A fitted model's guesses for real and hypothetical materials.

Compound  Functional  Remark  ρ [g/cc]
amorphous Ba55La30In15 oxide  ML-r²SCAN+rVV10  a learned potential made the glass  5.8
melt-quenched amorphous Bi$_{0.52}$As$_{0.17}$Se$_{0.31}$  ML-r²SCAN+rVV10  a learned potential made the glass  6.9
melt-quenched amorphous Al$_{0.63}$Si$_{0.26}$Ti$_{0.11}$O$_{1.685}$  ML-r²SCAN+rVV10  a learned potential made the glass  3.0
melt-quenched amorphous Al$_{0.52}$Si$_{0.07}$B$_{0.41}$  ML-r2SCAN meta-GGA  a learned potential made the glass  3.4
melt-quenched amorphous Hf$_{0.51}$B$_{0.26}$Al$_{0.13}$Nb$_{0.1}$O$_{1.855}$  ML-r²SCAN+rVV10  a learned potential made the glass  6.6
a-Al$_{0.77}$Ta$_{0.06}$B$_{0.17}$  ML-r2SCAN meta-GGA  a learned potential made the glass  4.1
melt-quenched amorphous Al$_{0.85}$B$_{0.15}$O$_{1.5}$  ML-r²SCAN+rVV10  a learned potential made the glass  3.0
melt-quenched amorphous Nb$_{0.65}$Sr$_{0.25}$Ta$_{0.1}$O$_{2.125}$  ML-r²SCAN+rVV10  a learned potential made the glass  4.8